# Values estimated by a neural network for materials that may not exist

With an ML model of the study of adsorption in HSE06+D4 (starting from r2SCAN's structures), we obtain for the (120) facet of BeCd₃S₄ (Pmn2₁) a HSE06-D4 adsorption energy of CO of -0.52 eV.
With ML-r2SCAN+rVV10 with HSE06 band edges, we obtain for vanadium replacing Mg in ordered Mg₀.₂Cd₀.₈S (R3m) (remark: further charges may be stable) an ε(0/-1) − Ev of 3.04 eV.